ML-r2SCAN+rVV10 gives a film of P63/mmc NiAs(10-10) on Fd-3m HfMo2(100) (remark: this method failed a lab check) a work of separation of 3.83 J/m².
ML-r2SCAN+rVV10 predicts that a film of C2/m Nb2Se(100) on F-43m LiZnP(110) (remark: this method failed a lab check) has a work of separation of 1.07 J/m².
ML-r2SCAN+rVV10 gives a film of P-6m2 NbN(10-12) on Pnma SnS(100) (remark: this method failed a lab check) a work of separation of 2.46 J/m².
ML-r2SCAN+rVV10 gives a film of Fm-3m Ag(111) on R-3 MgTiO3(01-12) (remark: this method failed a lab check) a work of separation of 0.80 J/m².
ML-r2SCAN+rVV10 predicts that a film of Pbam PbZrO3(100) on C2/c BiVO4(010) (remark: this method failed a lab check) has a work of separation of 0.64 J/m².
ML-r2SCAN+rVV10 predicts that a film of Cmcm TaB(010) on I4/mmm Bi2O2Se(103) (remark: this method failed a lab check) has a work of separation of 3.34 J/m².
ML-r2SCAN+rVV10 predicts that P4/nmm CaHI(001) on I4/mmm Rb2HgO2(001), fit 2 (remark: this method failed a lab check) has a work of separation of 0.15 J/m².
ML-r2SCAN+rVV10 gives a film of P-31m Ta2N(11-2-1) on F-43m AlP(110) (remark: this method failed a lab check) a work of separation of 2.36 J/m².
ML-r2SCAN+rVV10 predicts that a film of Fm-3m Pd(100) on I41/a HfGeO4(001) (remark: this method failed a lab check) has a work of separation of 1.16 J/m².
ML-r2SCAN+rVV10 predicts that a film of Fm-3m Ag(111) on P63/mmc MoSe2(0001) (remark: this method failed a lab check) has a work of separation of 0.73 J/m².
ML-r2SCAN+rVV10 predicts that a film of F-43m BAs(111)B on Fd-3m Ge(110) (remark: this method failed a lab check) has a work of separation of 1.82 J/m².
ML-r2SCAN+rVV10 gives a film of Pbam Bi2Al4O9(010) on Fd-3m Ge(111) (remark: this method failed a lab check) a work of separation of 0.76 J/m².
ML-r2SCAN+rVV10 gives a film of P6/mmm SrAg5(10-10) on I4mm BaSrTi2O6(100) [perovskite (110)] (remark: this method failed a lab check) a work of separation of 1.27 J/m².
ML-r2SCAN+rVV10 predicts that Pm-3m SrHg(110) on P-6m2 TaN(10-10) (remark: this method failed a lab check) has a work of separation of 1.59 J/m².
ML-r2SCAN+rVV10 gives a film of P63/mmc Ti(10-10) on R3m Ga3PO7(11-20) (remark: this method failed a lab check) a work of separation of 4.24 J/m².
ML-r2SCAN+rVV10 gives a film of Pnna SnWO4(010) on Fm-3m MgSe(100) (remark: this method failed a lab check) a work of separation of 0.31 J/m².